Approximate values from a learned model for materials that may not exist.

crystal, symmetry, case, functional, remark, result
(031) orthorhombic RbKAuSb surface, No. 59, -, ML-r2SCAN+rVV10, -, surface energy 0.38 J/m2
tetragonal MgHfN2, No. 141, niobium substituting for hafnium (Nb_Hf), "an ML model of the study of a defect (r2SCAN, against HSE06's band edges)", further charges may be stable, "defect's formation energy in mid-gap, under the growth that favours it 0.06 eV"